Surrogate-model predictions

zircon (ZrSiO4), substitutional Ga on the Si site with substitutional Mg on the Zr site as its nearest neighbour / ML-HSE06 / binding energy (positive if they attract) (Ga_Si(0) + Mg_Zr(+1) → Ga_Si–Mg_Zr(+1)): 0.67 eV
monoclinic HfO2, nearest-neighbor pair of the Hf vacancy and substitutional Y on the Hf sublattice / estimated HSE06 / binding energy of the complex formed via Y_Hf(-1) + v_Hf(0) → Y_Hf–v_Hf(-1): 0.32 eV
wurtzite GaN, Hf_Ga-N_i pair / ML-predicted HSE06 / binding energy of the pair in charge state 0: 1.47 eV
α-Al2O3 [R-3c], complex of Be at an Al site and Zr in place of one Al atom / ML-HSE06 / fixed-charge binding energy (q = -1): 0.37 eV